Estimated by a model fitted to DFT

| Crystal | Functional | Remark | Result |
|---|---|---|---|
| C2/m CuAl(10-1) on P4/nmm SmSF(001) | estimated r2SCAN+rVV10 | this method failed a lab check: work of separation | ideal work of separation (W$_{sep}$) 1.24 J m-2 |
| B2 VTc(110) on top of rhombohedral ZrCl$_2$(0001) | estimated r2SCAN+rVV10 | this method failed a lab check: work of separation | ideal work of separation (W$_{sep}$) 0.32 J m-2 |
| film of Sr(001) on Pd-terminated delafossite-structured PdCoO$_2$(0001) | estimated r2SCAN+rVV10 | this method has passed no lab check, and failed one on pairs that react | separation work 2.71 J m-2 |
| hexagonal LaGa$_2$(0001) on top of hexagonal Zr$_5$Al$_3$C(0001) | estimated r2SCAN+rVV10 | - | ideal work of separation (W$_{sep}$) 2.98 J m-2 |
| trigonal Cs$_2$PtC$_2$(11-20) on top of SiO$_2$(001) [P4$_1$2$_1$2] | estimated r2SCAN+rVV10 | - | ideal work of separation (W$_{sep}$) 2.11 J m-2 |
| P213 RhSi(110) on Pm-3m NbIr3(110) | estimated r2SCAN+rVV10 | - | ideal work of separation (W$_{sep}$) 4.71 J m-2 |
| hexagonal Pd$_2$Si(10-10) on top of D03 LaMg$_3$(100) | estimated r2SCAN+rVV10 | - | ideal work of separation (W$_{sep}$) 2.89 J m-2 |
| I4/mmm TiGa3(001) on Fd-3m LaNi2(100) | estimated r2SCAN+rVV10 | - | ideal work of separation (W$_{sep}$) 3.07 J m-2 |
| cubic ScPt(110) on top of thortveitite-type In$_2$Si$_2$O$_7$(010) | estimated r2SCAN+rVV10 | this method failed a lab check: work of separation | ideal work of separation (W$_{sep}$) 2.76 J m-2 |
| fcc Ni(110) on top of tetragonal BaTiO$_3$(110) | estimated r2SCAN+rVV10 | this method failed a lab check: work of separation | ideal work of separation (W$_{sep}$) 1.41 J m-2 |
| cubic HfB$_{12}$(100) on top of tetragonal Ba$_3$SiO$_5$(001) | estimated r2SCAN+rVV10 | this method failed a lab check: work of separation | ideal work of separation (W$_{sep}$) 1.8 J m-2 |
| fcc Pb(111) on top of trigonal PtS$_2$(0001) | estimated r2SCAN+rVV10 | this method failed a lab check: work of separation | ideal work of separation (W$_{sep}$) 0.69 J m-2 |